ML-r2SCAN predicts that a neutral V vacancy in LaV3Rh4O12 (Im-3) (V-rich) has a formation energy of 5.05 eV.

ML-r2SCAN gives the neutral Va_V defect in Zr₁₄V₇HC₂₀ (P3m1, trigonal) (V-rich) a formation energy of 3.62 eV.

ML-r2SCAN predicts that the neutral Va_O defect in V₂W₃O₁₄ (Cm, monoclinic) (O-rich) has a formation energy of 1.72 eV.

ML-r2SCAN gives a neutral O vacancy in Bi6MoO12 (R-3) (O-rich) a formation energy of 2.87 eV.

ML-r2SCAN predicts that the neutral V_Sr defect in SrCaPt (C2/m, monoclinic) (Sr-rich) has a formation energy of 2.05 eV.

ML-r2SCAN gives the neutral V_Mn defect in B20-type MnGe (Mn-rich) a formation energy of 0.75 eV.

ML-r2SCAN gives a neutral As vacancy in AlAs (P4/mnc) (As-rich) a formation energy of 4.13 eV.

ML-r2SCAN predicts that the neutral V_C defect in C₁₂H₁₃NO₅ (P2₁, monoclinic) (C-rich) has a formation energy of 0.27 eV.

ML-r2SCAN predicts that a neutral Al vacancy in Y6RhAl2 (P-62m) (Al-rich) has a formation energy of 1.93 eV.

ML-r2SCAN gives a neutral Ga vacancy in LaPd2Ga2 (I4/mmm) (Ga-rich) a formation energy of 1.61 eV.

ML-r2SCAN predicts that the neutral V_O defect in Ba₂Pb₂ZrO₆ (R3̄, rhombohedral) (O-rich) has a formation energy of 4.55 eV.

ML-r2SCAN gives the neutral V_Sc defect in Sc₄Al₄In₂Au₃ (Amm2, orthorhombic) (Sc-rich) a formation energy of 2.37 eV.